Machine-learning estimates, not calculations

## Fm-3m KF(100) on I4/mcm Ba3SiO5(001)
ML-predicted r²SCAN+rVV10 results
work of separation: 0.42 J/m²